Within ML-r²SCAN, a SnO₂(1 1 2) slab in P4₂/nmc, tetragonal is found to have an E_vac − E_VBM of 7.77 eV.
Within ML-r²SCAN, a Cu₂B₂Se₃S(2 1 0) slab in Pmn2₁, orthorhombic is found to have an E_vac − E_VBM of 5.20 eV.